{"compound": "amorphous Co67B29Ta4", "method": "ML-DFT (r2SCAN)", "remark": "a learned potential made the glass", "density [g cm⁻³]": 8.81}
{"compound": "amorphous Si0.76Y0.18Al0.06O0.752N0.752", "method": "ML-r²SCAN+rVV10", "remark": "a learned potential made the glass", "density [g cm⁻³]": 3.33}
{"compound": "amorphous Hf51Al49 oxynitride with 5% N", "method": "ML-r²SCAN+rVV10", "remark": "a learned potential made the glass", "density [g cm⁻³]": 6.98}
{"compound": "amorphous 81P2O5-19Al2O3 (mol%)", "method": "ML-r²SCAN+rVV10", "remark": "a learned potential made the glass", "density [g cm⁻³]": 2.46}
{"compound": "amorphous Zr0.72P0.28O1.278N0.574", "method": "ML-r²SCAN+rVV10", "remark": "a learned potential made the glass", "density [g cm⁻³]": 4.81}
{"compound": "amorphous Ti50S44Si6 oxide", "method": "ML-r²SCAN+rVV10", "remark": "a learned potential made the glass", "density [g cm⁻³]": 3.22}
{"compound": "Zr66Y21W13 glass", "method": "ML-DFT (r2SCAN)", "remark": "a learned potential made the glass", "density [g cm⁻³]": 7.09}
{"compound": "amorphous In52Mg21Sn17Zn10 oxide", "method": "ML-r²SCAN+rVV10", "remark": "a learned potential made the glass", "density [g cm⁻³]": 6.15}
{"compound": "amorphous 49.5TeO2-28.6TiO2-9.9Nb2O5-12.1BaO (mol%)", "method": "ML-r²SCAN+rVV10", "remark": "a learned potential made the glass", "density [g cm⁻³]": 4.96}
{"compound": "amorphous 28.7P2O5-26.1Nb2O5-19.1Al2O3-26.1TiO2 (mol%)", "method": "ML-r²SCAN+rVV10", "remark": "a learned potential made the glass", "density [g cm⁻³]": 3.31}
{"compound": "amorphous Te58Ti18Bi18Fe6 oxide", "method": "ML-r²SCAN+rVV10", "remark": "a learned potential made the glass", "density [g cm⁻³]": 5.86}
{"compound": "amorphous Se66Zr18Ge16 oxide", "method": "ML-r²SCAN+rVV10", "remark": "a learned potential made the glass", "density [g cm⁻³]": 4.28}
{"compound": "amorphous Ge55W19Te26", "method": "ML-r²SCAN+rVV10", "remark": "a learned potential made the glass", "density [g cm⁻³]": 7.18}
{"compound": "Ni70Zr21Si9 glass", "method": "ML-DFT (r2SCAN)", "remark": "a learned potential made the glass", "density [g cm⁻³]": 8.08}
{"compound": "amorphous 50TeO2-44CaO-6SiO2 (mol%)", "method": "ML-r²SCAN+rVV10", "remark": "a learned potential made the glass", "density [g cm⁻³]": 4.47}
{"compound": "amorphous Ti54Ge29Si17 oxide", "method": "ML-r²SCAN+rVV10", "remark": "a learned potential made the glass", "density [g cm⁻³]": 3.54}
{"compound": "Ti78Fe13P9 glass", "method": "ML-DFT (r2SCAN)", "remark": "a learned potential made the glass", "density [g cm⁻³]": 4.95}
{"compound": "amorphous 82.4HfO2-12.9Ta2O5-4.7La2O3 (mol%)", "method": "ML-r²SCAN+rVV10", "remark": "a learned potential made the glass", "density [g cm⁻³]": 8.91}
{"compound": "amorphous Ge46As9Mg45", "method": "ML-r²SCAN+rVV10", "remark": "a learned potential made the glass", "density [g cm⁻³]": 3.81}
{"compound": "amorphous Y21Te35Se44", "method": "ML-r²SCAN+rVV10", "remark": "a learned potential made the glass", "density [g cm⁻³]": 5.24}
{"compound": "amorphous 80.2ZnO-9.9Ta2O5-9.9HfO2 (mol%)", "method": "ML-r²SCAN+rVV10", "remark": "a learned potential made the glass", "density [g cm⁻³]": 6.77}
{"compound": "amorphous Ti0.64Zn0.36O1.074N0.377", "method": "ML-r²SCAN+rVV10", "remark": "a learned potential made the glass", "density [g cm⁻³]": 4.56}
{"compound": "amorphous 46.3Bi2O3-38.9Nb2O5-14.8TiO2 (mol%)", "method": "ML-r²SCAN+rVV10", "remark": "a learned potential made the glass", "density [g cm⁻³]": 6.60}
{"compound": "amorphous 96SiO2-4MgO (mol%)", "method": "ML-r²SCAN+rVV10", "remark": "a learned potential made the glass", "density [g cm⁻³]": 2.24}
{"compound": "amorphous Ge24As6Se45Te25", "method": "ML-r²SCAN+rVV10", "remark": "a learned potential made the glass", "density [g cm⁻³]": 4.63}
{"compound": "Ta72Si28 glass", "method": "ML-DFT (r2SCAN)", "remark": "a learned potential made the glass", "density [g cm⁻³]": 13.66}
{"compound": "amorphous Ge42In4Se42Te12", "method": "ML-r²SCAN+rVV10", "remark": "a learned potential made the glass", "density [g cm⁻³]": 4.97}
{"compound": "amorphous Ge48Si20La23Se9", "method": "ML-r²SCAN+rVV10", "remark": "a learned potential made the glass", "density [g cm⁻³]": 5.51}
{"compound": "amorphous Sb14Ge42Te44", "method": "ML-r²SCAN+rVV10", "remark": "a learned potential made the glass", "density [g cm⁻³]": 5.62}
{"compound": "amorphous 83.1HfO2-9.3Al2O3-7.7SrO (mol%)", "method": "ML-r²SCAN+rVV10", "remark": "a learned potential made the glass", "density [g cm⁻³]": 8.28}
{"compound": "amorphous Nb23Sb36S41", "method": "ML-r²SCAN+rVV10", "remark": "a learned potential made the glass", "density [g cm⁻³]": 5.02}
{"compound": "amorphous Ge56Cu44 oxide", "method": "ML-r²SCAN+rVV10", "remark": "a learned potential made the glass", "density [g cm⁻³]": 4.54}